Rough figures, taken from calculations and perturbed at random

[approximate HSE06] monoclinic HfO₂, (Y_Hf + Si_Hf) complex: binding energy Eb (Si_Hf× + Y_Hf′ ⇌ (Si_Hf-Y_Hf)′, positive if bound) = 0.14 eV